Predictions of a model fitted to DFT for materials that may not exist:

ML-r2SCAN gives MgCo6Ni3As5 (No. 129) an energy of formation of -0.21 eV per atom.
ML-SCAN predicts that Na5Al10Nb3V2N20 (No. 4) has an energy of formation of -1.23 eV per atom.
ML-r2SCAN gives Hf4AlN2 (No. 63) an energy of formation of -1.25 eV per atom.
ML-r2SCAN predicts that Ca2Y2In2Si3Au7 (No. 164) has an energy of formation of -0.67 eV per atom.
ML-r2SCAN gives Sr2Er3Ga9Rh2 (No. 112) an energy of formation of -0.70 eV per atom.
ML-r2SCAN gives Heusler Rh2TiSn an energy of formation of -0.72 eV per atom.
ML-r2SCAN gives Y8In2Ga (No. 12) an energy of formation of -0.34 eV per atom.
ML-r2SCAN gives BaPbSb4SrTiGe12O36 (P312) an energy of formation of -1.92 eV per atom.